Estimated by a model fitted to DFT

{"formula": "ScPdSb(100) [F-43m] with a scandium antimonide (100) [Fm-3m] overlayer", "xc": "ML-predicted r2SCAN+rVV10", "remark": "this method failed a lab check: work of separation", "work of separation (WoS) [J/m2]": 1.29}
{"formula": "potassium magnesium hydride (110) [Pm-3m] with a tantalum phosphide (001) [I41md] overlayer", "xc": "ML-predicted r2SCAN+rVV10", "remark": "this method failed a lab check: work of separation", "work of separation (WoS) [J/m2]": 2.52}
{"formula": "Cmcm Hf3AlN(010) on I4/mmm Y2BiO2(101)", "xc": "ML-predicted r2SCAN+rVV10", "work of separation (WoS) [J/m2]": 2.31}
{"formula": "I4/mcm Co2B(211) on I4/mcm Ni2B(211)", "xc": "ML-predicted r2SCAN+rVV10", "work of separation (WoS) [J/m2]": 5.05}
{"formula": "boron nitride (0001) [P63/mmc] with a ScAlCO(10-11) [R-3m] overlayer", "xc": "ML-predicted r2SCAN+rVV10", "work of separation (WoS) [J/m2]": 0.44}
{"formula": "calcium(111) on Ta-terminated CuAl2-structured ditantalum boride (001)", "xc": "ML-predicted r2SCAN+rVV10", "remark": "this method has passed no lab check, and failed one on pairs that react", "interfacial cleavage energy [J/m2]": 2.17}
{"formula": "Imma NiFe2O4(100) [spinel (110)] on Pm-3m SrZrO3(110)", "xc": "ML-predicted r2SCAN+rVV10", "work of separation (WoS) [J/m2]": 3.13}
{"formula": "platinum digermanide (110) [Pnnm] with a LaPd3(100) [Pm-3m] overlayer", "xc": "ML-predicted r2SCAN+rVV10", "work of separation (WoS) [J/m2]": 3.18}